Estimates, from a fitted model

Columns: ML-estimated band gap [eV]; ML-estimated formation enthalpy [eV per atom]; ML-estimated rigidity [GPa]; ML-estimated room-temperature thermal conductivity [W/(m K)]; ML-estimated Debye temperature θ_D [K]
LuV0.25P0.75O4 | 3.8 -3.24 62 4.71 440
Cu3NaO4Ti | 2.1 -1.67 31.1 1.28 360
Pnma Sr2MgMnO5 | 2.2 -2.78 74 2.67 490
Pnma Sb2S1.7Se1.3 | 1.4 -0.27 15.3 1.07 190
Rh2NiInTlS6 | 0.8 -0.54 29.9 1.84 250
FeErTeO6 | 2.2 -2.19 73 4.77 470
AuK2AsSe4 | 1.5 -0.62 8.5 0.59 150
TbNaO2 | 5.6 -3.08 58 4.65 430
LaBr2.7Te0.3 | 3.5 -2.21 13.7 0.77 170
SnCu2GeS4 | 1.8 -0.43 28.0 1.32 300
Bi2Zn0.95Co0.05TiO6 | 2.8 -1.95 41.1 1.37 310
SnAlNaS4 | 2.9 -1.03 10.8 1.52 220
Al1.85Sc0.15O3 | 7.7 -3.50 130 9.3 930
Ba4.9Cd0.1Ga4Se10 | 2.3 -1.60 18.5 0.81 190
Cu2ZnSn0.18Ge0.82S4 | 2.0 -0.58 33.6 3.10 340
MgHIO | 4.9 -1.65 16.3 2.30 240
SmTe3Ag3 | 0.64 -0.66 16.6 0.436 160
InV2TmO8 | 3.2 -2.69 47.2 4.44 410
Mg3Te4Be | 3.4 -0.89 16.2 4.44 220
AlHg2AgSe4 | 1.0 -0.47 16.3 0.499 160
Cu2CS3 | 2.6 -0.08 23.8 1.73 300
Br12S2W | 1.9 -0.31 6.0 0.84 120
tetragonal Eu4O2N4F5 (P-421c) | 2.3 -2.70 39.3 3.00 320
Ca2NdCl5O9 | 4.2 -1.52 16.4 1.44 270